Q: What does ML-r2SCAN+U give for PaCr₂YO₈ (P-1)?
A: The hole effective mass is 3.6 m_e.

Q: What does an ML model of a dielectric-dependent hybrid + spin-orbit coupling give for the PbTiO₃/LaSc₀.₂₅Al₀.₇₅O₃ interface on SrTiO₃(001) (remark: this method failed a lab check)?
A: The VBO (PbTiO₃ − LaAl₀.₇₅Sc₀.₂₅O₃) is 1.21 eV.